a film of tetragonal TmOI(001) on hexagonal WS$_2$(0001) was studied in ML-r2SCAN+rVV10 with HSE06 band edges (remark: 4f levels left out), where its E$_v$(TmOI) - E$_v$(WS$_2$) equals -1.2 eV.

a film of orthorhombic NaAlF$_4$(010) on rhombohedral MoS$_2$(0001) was studied in ML-r2SCAN+rVV10 with HSE06 band edges, where its E$_v$(NaAlF$_4$) - E$_v$(MoS$_2$) equals -4.1 eV.

Within ML-r2SCAN+rVV10 with HSE06 band edges, P4/nmm CaHCl(001) on I-42d CuInSe2(101) is found to have an E$_v$(CaHCl) - E$_v$(CuInSe$_2$) of -1.6 eV.

a film of tetragonal LaOF(101) on tetragonal CuInS$_2$(110) was studied in ML-r2SCAN+rVV10 with HSE06 band edges, where its E$_v$(LaOF) - E$_v$(CuInS$_2$) equals -2.3 eV.

Within ML-r2SCAN+rVV10 with HSE06 band edges, a film of tetragonal Sr$_2$ZnN$_2$(001) on C-type Pr$_2$O$_3$(110) (remark: 4f levels left out) is found to have an E$_v$(Sr$_2$ZnN$_2$) - E$_v$(Pr$_2$O$_3$) of 2.6 eV.

a film of tetragonal CdGeAs$_2$(110) on tetragonal SrO$_2$(001) was studied in ML-r2SCAN+rVV10 with HSE06 band edges, where its E$_v$(CdGeAs$_2$) - E$_v$(SrO$_2$) equals 1.4 eV.

a film of cubic LiCl(100) on tetragonal AlInAs$_2$(112) [zincblende (110)], lattice match 4 was studied in ML-r2SCAN+rVV10 with HSE06 band edges, where its E$_v$(LiCl) - E$_v$(AlInAs$_2$) equals -3.6 eV.

P4/nmm BiOCl(001) on P4/nmm Ba2OTe(001) was studied in ML-r2SCAN+rVV10 with HSE06 band edges, where its E$_v$(BiOCl) - E$_v$(Ba$_2$OTe) equals -3.4 eV.

Within ML-r2SCAN+rVV10 with HSE06 band edges, a film of tetragonal CaO$_2$(001) on cubic InAs(100) is found to have an E$_v$(CaO$_2$) - E$_v$(InAs) of -1.8 eV.

Within ML-r2SCAN+rVV10 with HSE06 band edges, Pm-3m Ca3BiN(100) on P42/mnm SnO2(100) is found to have an E$_v$(Ca$_3$BiN) - E$_v$(SnO$_2$) of 3.9 eV.

a film of orthorhombic BaH$_2$(100) on monoclinic Ga$_2$O$_3$(100) was studied in ML-r2SCAN+rVV10 with HSE06 band edges, where its E$_v$(BaH$_2$) - E$_v$(Ga$_2$O$_3$) equals 1.9 eV.

a film of cubic PbSe(110) on tetragonal AlGaAs$_2$(001) [zincblende (100)] was studied in ML-r2SCAN+rVV10 with HSE06 band edges, where its E$_v$(PbSe) - E$_v$(AlGaAs$_2$) equals -0.1 eV.

Within ML-r2SCAN+rVV10 with HSE06 band edges, Ibam SiSe2(010) on Cmce Bi2TeO6(010) is found to have an E$_v$(SiSe$_2$) - E$_v$(Bi$_2$TeO$_6$) of 0.9 eV.

Within ML-r2SCAN+rVV10 with HSE06 band edges, a film of cubic MgS(100) on cubic IrP$_3$(100) is found to have an E$_v$(MgS) - E$_v$(IrP$_3$) of -2.0 eV.

Within ML-r2SCAN+rVV10 with HSE06 band edges, P63mc AlN(10-10) on Fd-3m Se(100), fit 3 is found to have an E$_v$(AlN) - E$_v$(Se) of -1.7 eV.

Within ML-r2SCAN+rVV10 with HSE06 band edges, a film of cubic PbTe(111) on rhombohedral ZnPdF$_6$(12$\bar{3}$2) is found to have an E$_v$(PbTe) - E$_v$(ZnPdF$_6$) of 3.4 eV.

P-3m1 Pr2O2S(0001) on R-3m RbSmS2(10-14) was studied in ML-r2SCAN+rVV10 with HSE06 band edges (remark: 4f levels left out), where its E$_v$(Pr$_2$O$_2$S) - E$_v$(RbSmS$_2$) equals -0.4 eV.

Within ML-r2SCAN+rVV10 with HSE06 band edges, a film of cubic ScN(100) on tetragonal SrS$_2$(001), lattice match 3 is found to have an E$_v$(ScN) - E$_v$(SrS$_2$) of 1.4 eV.

Within ML-r2SCAN+rVV10 with HSE06 band edges, C2/c BiO2(100) on F-43m GaSb(110) is found to have an E$_v$(BiO$_2$) - E$_v$(GaSb) of -1.9 eV.

I-42d MgGeP2(110) on P63/mmc InGaO3(10-12) was studied in ML-r2SCAN+rVV10 with HSE06 band edges, where its E$_v$(MgGeP$_2$) - E$_v$(InGaO$_3$) equals 2.7 eV.

a film of cubic GaAs(110) on Nb$_3$N$_5$(001) [Cmcm] was studied in ML-r2SCAN+rVV10 with HSE06 band edges, where its E$_v$(GaAs) - E$_v$(Nb$_3$N$_5$) equals 1.2 eV.

a film of rhombohedral Bi$_2$Te$_3$(0001) on rhombohedral KLaO$_2$(10$\bar{1}$4), lattice match 2 was studied in ML-r2SCAN+rVV10 with HSE06 band edges, where its E$_v$(Bi$_2$Te$_3$) - E$_v$(KLaO$_2$) equals 0.2 eV.

Within ML-r2SCAN+rVV10 with HSE06 band edges, a film of pyrite-type RuTe$_2$(111) on hexagonal CdSe(0001)A is found to have an E$_v$(RuTe$_2$) - E$_v$(CdSe) of 0.2 eV.

a film of orthorhombic CsS(101) on M'-GdTaO$_4$(001) was studied in ML-r2SCAN+rVV10 with HSE06 band edges (remark: 4f levels left out), where its E$_v$(CsS) - E$_v$(GdTaO$_4$) equals 3.3 eV.